Machine-learning estimates (not calculations).

We ran ML-r2SCAN+U on GaIrMnO6 [P42nm] and found that its Debye temperature TD is 576 K. When MgRe2N4 [Pnnm] is calculated with ML-r2SCAN meta-GGA, the Debye temperature TD is 535 K.